{"compound": "77TeO2·23TiO2 glass", "method": "ML-r2SCAN+rVV10", "remark": "a learned potential made the glass", "density ρ [g cm⁻³]": 5.22}
{"compound": "amorphous Co76Y17La7", "method": "ML-r²SCAN", "remark": "a learned potential made the glass", "density ρ [g cm⁻³]": 7.30}
{"compound": "amorphous Ba40As35Zn25 oxide", "method": "ML-r2SCAN+rVV10", "remark": "a learned potential made the glass", "density ρ [g cm⁻³]": 5.09}
{"compound": "53.7HfO2·22La2O3·24.4TiO2 glass", "method": "ML-r2SCAN+rVV10", "remark": "a learned potential made the glass", "density ρ [g cm⁻³]": 7.18}
{"compound": "amorphous Hf50Al41Ca9 oxide", "method": "ML-r2SCAN+rVV10", "remark": "a learned potential made the glass", "density ρ [g cm⁻³]": 6.74}
{"compound": "Sn30Ge19S51 glass", "method": "ML-r2SCAN+rVV10", "remark": "a learned potential made the glass", "density ρ [g cm⁻³]": 4.20}
{"compound": "43.7Al2O3·37SiO2·14.8TiO2·4.4La2O3 glass", "method": "ML-r2SCAN+rVV10", "remark": "a learned potential made the glass", "density ρ [g cm⁻³]": 3.25}
{"compound": "56SiO2·44GeO2 glass", "method": "ML-r2SCAN+rVV10", "remark": "a learned potential made the glass", "density ρ [g cm⁻³]": 2.84}
{"compound": "Si9Te14Se77 glass", "method": "ML-r2SCAN+rVV10", "remark": "a learned potential made the glass", "density ρ [g cm⁻³]": 4.27}
{"compound": "Fe70Nb4B21P5 glass", "method": "ML-r²SCAN", "remark": "a learned potential made the glass", "density ρ [g cm⁻³]": 7.24}
{"compound": "Lu64La36 glass", "method": "ML-r²SCAN", "remark": "a learned potential made the glass", "density ρ [g cm⁻³]": 8.63}
{"compound": "Hf0.74Pb0.17Si0.09O0.732N0.732 glass", "method": "ML-r2SCAN+rVV10", "remark": "a learned potential made the glass", "density ρ [g cm⁻³]": 9.16}
{"compound": "Ga6Ge15Sb21Te58 glass", "method": "ML-r2SCAN+rVV10", "remark": "a learned potential made the glass", "density ρ [g cm⁻³]": 5.66}
{"compound": "81Al2O3·9.5Y2O3·9.5HfO2 glass", "method": "ML-r2SCAN+rVV10", "remark": "a learned potential made the glass", "density ρ [g cm⁻³]": 3.83}
{"compound": "amorphous Ti41Zr31Ga28 oxide", "method": "ML-r2SCAN+rVV10", "remark": "a learned potential made the glass", "density ρ [g cm⁻³]": 4.75}
{"compound": "B23Te18Se59 glass", "method": "ML-r2SCAN+rVV10", "remark": "a learned potential made the glass", "density ρ [g cm⁻³]": 4.15}
{"compound": "amorphous Ti73Hf19Al8 oxide", "method": "ML-r2SCAN+rVV10", "remark": "a learned potential made the glass", "density ρ [g cm⁻³]": 5.07}
{"compound": "Ge3Si8Te89 glass", "method": "ML-r2SCAN+rVV10", "remark": "a learned potential made the glass", "density ρ [g cm⁻³]": 5.39}
{"compound": "amorphous Sr90B10 oxynitride with 20% N", "method": "ML-r2SCAN+rVV10", "remark": "a learned potential made the glass", "density ρ [g cm⁻³]": 4.24}
{"compound": "Ti64Y26Ni3B7 glass", "method": "ML-r²SCAN", "remark": "a learned potential made the glass", "density ρ [g cm⁻³]": 4.54}
{"compound": "98PbO·2SiO2 glass", "method": "ML-r2SCAN+rVV10", "remark": "a learned potential made the glass", "density ρ [g cm⁻³]": 7.97}
{"compound": "Cu62Ni18Zr12B8 glass", "method": "ML-r²SCAN", "remark": "a learned potential made the glass", "density ρ [g cm⁻³]": 8.35}
{"compound": "Ga30Ge35As17Se18 glass", "method": "ML-r2SCAN+rVV10", "remark": "a learned potential made the glass", "density ρ [g cm⁻³]": 5.13}
{"compound": "In8Si76As16 glass", "method": "ML-r2SCAN+rVV10", "remark": "a learned potential made the glass", "density ρ [g cm⁻³]": 3.83}